Predictions of a model fitted to DFT for possibly hypothetical materials (not first-principles results):

La2MgPtO6 [P21/c], (111) surface, from the bulk band edges
functional: ML-HSE06
ionization energy: 6.32 eV

MnY2S4 [Fd-3m], (100) surface, from the bulk band edges
functional: ML-HSE06
ionization energy: 6.31 eV

Sm2OSe2 [P21/c], (001) face, from the bulk band edges
functional: ML-HSE06
remark: 4f levels left out
ionization energy: 6.24 eV

K2AlOHF5 [P2], (001) face, from the bulk band edges
functional: ML-r2SCAN+rVV10
ionization energy: 6.36 eV

inverse spinel MgGa2O4 [P4122], (210) face, from the bulk band edges
functional: ML-r2SCAN
ionization energy: 7.20 eV

MgSbO2Br [P1], (10-1) surface, from the bulk band edges
functional: ML-HSE06
ionization energy: 6.71 eV

PdTiO4 [P2/c], (100) face, from the bulk band edges
functional: ML-r2SCAN
ionization energy: 7.46 eV

CaCdO3 [P-1], (010) surface, from the bulk band edges
functional: ML-HSE06
ionization energy: 5.57 eV

Bi(PoO3)I [P21/c], (100) face, from the bulk band edges
functional: ML-HSE06
ionization energy: 6.82 eV

C13H13N3O [Pc], (010) face, from the bulk band edges
functional: ML-HSE06
ionization energy: 5.64 eV

CaBe2Sb2 [P-3m1], (10-12) face, from the bulk band edges
functional: ML-r2SCAN+rVV10
ionization energy: 3.96 eV

NaLuMn3In2Ag2O9 [P21], (110) face, from the bulk band edges
functional: ML-HSE06
ionization energy: 4.95 eV